A fitted model's guesses for real and hypothetical materials (not calculations):

compound & symmetry & system & method & remark & result \\
\hline
SrTiO3/La0.5Y0.5Al0.5Lu0.5O3 on Sr0.5Ca0.5Zr0.75Ti0.25O3(001) & - & - & an ML model of a dielectric-dependent hybrid + SOC & this method failed a lab check & conduction band offset Ec(La0.5Y0.5Al0.5Lu0.5O3) − Ec(SrTiO3) 3.28 eV \\
a-Zr68P14Ga18 & - & - & ML-DFT-r2SCAN & a learned potential made the glass & formation energy per atom -0.57 eV/atom \\
hexagonal gallium nitride (10-10) on top of Ru4Si3(001) & - & - & ML-r²SCAN+rVV10 & this method failed a lab check & ideal work of separation 2.54 J/m2 \\
Al4GeAs2Se & I-4, #82 & interstitial germanium diffusion, ion charge: 1, path: the easiest & ML-r²SCAN+rVV10 on a learned potential's paths & - & diffusion barrier 0.78 eV \\